Estimates for ideal, clean interfaces

[surrogate r²SCAN+rVV10] ZrB12(111) grown on MnTiO3(0001) (remark: this method failed a lab check: work of separation): work of separation = 1.8 J/m²
[surrogate r²SCAN+rVV10] BaSnO3(100) grown on LaYO3(001): work of separation = 1.88 J/m²
[surrogate r²SCAN+rVV10] Pbcn Mo2C(101) on P42/mnm CrO2(110): work of separation = 2.92 J/m²
[surrogate r²SCAN+rVV10] TaB2(10-11) grown on BaTiF6(11-20) (remark: this method failed a lab check: work of separation): work of separation = 0.48 J/m²